{"formula": "InHfMoO₆", "sg": "P4₂nm", "xc": "ML-r²SCAN+U", "electron effective mass m* [mₑ]": 4.4}
{"formula": "Mg₂Ga₄Te₄Se₃O", "sg": "P1̄", "xc": "ML-r²SCAN+rVV10", "electron effective mass m* [mₑ]": 0.28}
{"formula": "Ba₄P₅F₂₅", "sg": "P3₂21", "xc": "ML-r²SCAN+rVV10", "electron effective mass m* [mₑ]": 4.3}
{"formula": "Bi3TaO8", "sg": "P-1", "xc": "ML-r2SCAN", "electron effective mass m* [mₑ]": 1.18}
{"formula": "C10H8I2N2Te2Pb", "sg": "C2/c", "xc": "ML-r²SCAN+rVV10", "electron effective mass m* [mₑ]": 1.78}
{"formula": "Li3Pr12Np2Ag3Te2O36", "sg": "P-1", "xc": "ML-r2SCAN", "electron effective mass m* [mₑ]": 23.5}
{"formula": "Ga₂SiS₅", "sg": "I4̄2d", "xc": "ML-r2SCAN", "electron effective mass m* [mₑ]": 0.45}
{"formula": "GaVO₃", "sg": "Cmcm", "xc": "ML-r²SCAN+U", "electron effective mass m* [mₑ]": 2.11}
{"formula": "SrIn2GeO6", "sg": "Fdd2", "xc": "ML-r2SCAN", "electron effective mass m* [mₑ]": 0.31}
{"formula": "Li₄TlCd₂TeO₈", "sg": "C2/m", "xc": "ML-r2SCAN", "electron effective mass m* [mₑ]": 0.71}
{"formula": "MgFe2S4", "sg": "Imma", "xc": "ML-r²SCAN+U", "electron effective mass m* [mₑ]": 1.77}
{"formula": "Ra₂PbZrO₆", "sg": "Fm3̄m", "xc": "ML-r2SCAN", "electron effective mass m* [mₑ]": 0.40}
{"formula": "ordered BaTe₀.₈Se₀.₂", "sg": "P3m1", "xc": "ML-r²SCAN+rVV10", "electron effective mass m* [mₑ]": 0.47}
{"formula": "K₂PbF₆", "sg": "Immm", "xc": "ML-r2SCAN", "electron effective mass m* [mₑ]": 1.13}
{"formula": "C₁₀H₇Ag₃Cl₂N₂S", "sg": "C2/m", "xc": "ML-r²SCAN+rVV10", "electron effective mass m* [mₑ]": 3.4}
{"formula": "RbTl₂ThCl₆", "sg": "C2/m", "xc": "ML-r²SCAN+U", "electron effective mass m* [mₑ]": 1.05}
{"formula": "TaNb₃Rh₄F₃₂", "sg": "I222", "xc": "ML-r²SCAN+rVV10", "electron effective mass m* [mₑ]": 10.7}
{"formula": "K₃AgSnIF₁₃", "sg": "R3m", "xc": "ML-r2SCAN", "electron effective mass m* [mₑ]": 2.45}
{"formula": "C₁₅H₉Cl₃N₂O₄S", "sg": "P1̄", "xc": "ML-r²SCAN+rVV10", "electron effective mass m* [mₑ]": 9.3}
{"formula": "SrPa₂O₆", "sg": "P3̄1m", "xc": "ML-r2SCAN", "electron effective mass m* [mₑ]": 16.9}
{"formula": "NaCeS2", "sg": "R-3m", "xc": "ML-r²SCAN+rVV10", "electron effective mass m* [mₑ]": 3.1}
{"formula": "Sn₂MoBr₈", "sg": "R3m", "xc": "ML-r²SCAN+U+rVV10", "electron effective mass m* [mₑ]": 3.0}
{"formula": "K₂CaV₂O₇", "sg": "P2₁3", "xc": "ML-r2SCAN", "electron effective mass m* [mₑ]": 14.9}
{"formula": "HfPtSe₂O₁₀", "sg": "P1̄", "xc": "ML-r²SCAN+rVV10", "electron effective mass m* [mₑ]": 1.83}